Estimated by a model fitted to DFT

We ran estimated HSE on F on O's site next to interstitial Cl in beta-Ga2O3 (space group C2/m) and found that its pairing energy (F_O[+] + Cl_i[0] ⇌ (F_O–Cl_i)[+], isolated defects minus complex) is 0.3 eV.
When a complex of K in an interstitial position and the Si vacancy in 4H-SiC is calculated with ML-predicted HSE (remark: shallow levels aren't counted), the donor level (0/+) above Ev is 0.36 eV.
We ran ML-predicted HSE on a complex of a Ti-on-In substitution and a Re-on-In substitution in cubic In2O3 (remark: shallow levels aren't counted) and found that its triple donor level (2+/3+) above Ev is 2.03 eV.
When a complex of a Sn-on-Ge substitution and an Ag-on-Si substitution in zinc-blende Si0.5Ge0.5 (chemically ordered alloy) is calculated with estimated HSE (remark: shallow levels aren't counted), the double acceptor level (2-/-) above Ev is 0.88 eV.
We ran estimated HSE on a complex of the O vacancy and a Li-on-Ce substitution in ceria (CeO2) (space group #225) and found that its pairing energy (neutral pair from neutral constituents, isolated defects minus complex) is 4.74 eV.
We ran ML-predicted HSE on a complex of a Na-on-Hf substitution and an In-on-Hf substitution in monoclinic HfO2 (space group #14) (remark: shallow levels aren't counted) and found that its double acceptor level (2-/-) above Ev is 1.22 eV.
When Cl migration by the vacancy mechanism in Y2O3 (space group Ia-3) (bixbyite, on O's site, paired with a vacancy of O, charge -1) is calculated with ML-r²SCAN, the migration barrier is 3.02 eV.
We ran ML-HSE on N_i diffusion in Al2O3 (aluminum oxide) (space group #12) (θ-phase, 1+ charge state) and found that its migration barrier is 1.81 eV.
We ran ML-estimated HSE on a complex of Fe in an interstitial position and a Cd-on-Ga substitution in wurtzite GaN (remark: shallow levels aren't counted) and found that its double donor level (+/2+) below Ec is 2.73 eV.
We ran ML-estimated HSE on a complex of a Re-on-Sn substitution and a N-on-O substitution in α-SnO (space group #129) and found that its pairing energy (neutral pair from neutral constituents, isolated defects minus complex) is 1.26 eV.
We ran ML-predicted HSE on Si_i diffusion in ZnO (zinc oxide) (space group #186) (wurtzite, 2+ charge state) and found that its migration barrier is 1.05 eV.
We ran ML-HSE on Na on Zr's site next to Sr on Zr's site in monoclinic ZrO2 (space group P21/c) (remark: shallow levels aren't counted) and found that its transition level (3-/-) above Ev is 1.61 eV.
We ran ML-estimated HSE on vacancy-assisted diffusion of substitutional Nb on Ca sites in CaF2 (calcium fluoride) (space group #225) (fluorite-type, 2- charge state) and found that its migration barrier is 2.46 eV.
When W_i diffusion in Si (space group #227) (diamond-cubic, neutral charge state) is calculated with ML-r²SCAN, the migration barrier is 1.93 eV.
We ran estimated r²SCAN on vacancy-assisted diffusion of substitutional Cu on Ga sites in GaAs (gallium arsenide) (space group #216) (zinc-blende, 5- charge state) and found that its migration barrier is 1.89 eV.
We ran estimated HSE on a complex of a Zr-on-In substitution and an Ag-on-Zn substitution in InGaZnO4 (indium gallium zinc oxide) (space group #10) (chemically ordered alloy) and found that its pairing energy (neutral pair from neutral constituents, isolated defects minus complex) is 2.46 eV.